Estimates for ideal, clean interfaces

Compound & Functional & Remark & Work per unit area to separate the interface into two free surfaces [J m-2] \\
\hline
P42/mnm MoO2(101) on R-3m LiCoO2(0001) & surrogate r²SCAN+rVV10 & this method failed a lab check: work of separation & 1.2 \\